ML-r²SCAN gives amorphous Si0.28B0.37N0.25O0.1 (ρ = 2.638 g/cm³) (remark: a learned potential made the glass) a static relative permittivity ε_r of 12.8.
ML-r²SCAN predicts that PdSb2 on β-Ga2O3(100) has a specific interfacial energy of 1.43 J/m^2.
ML-r2SCAN+rVV10 predicts that amorphous Si74Ca26 oxynitride with 50% N (remark: a learned potential made the glass) has a modulus of elasticity in tension of 125 GPa.
ML-r²SCAN gives GeIr2Rh (space group I4/mmm, no. 139) a predicted bandgap energy of 0.00 eV.
ML-r2SCAN, quasi-harmonic to first order predicts that Ga2La2Sn3 (space group P6_3/mmc, no. 194) has a direction-averaged linear expansion coefficient α_L(300 K) computed with the r2SCAN functional of 13.4 ×10⁻⁶ K⁻¹.
ML-RPBE gives the Cu4Rh(121) surface (space group I4/m, no. 87) an E_ads of CO (RPBE) of -1.67 eV.
ML-r2SCAN+rVV10 and HSE06 gives C14H14N8NiO2 (space group P2_1/c, no. 14) a static dielectric constant ε_0 of 3.84.
ML-r²SCAN predicts that the Cu3IrMg2(10-11) surface (space group R-3m, no. 166) has a surface energy per unit area of 1.52 J/m^2.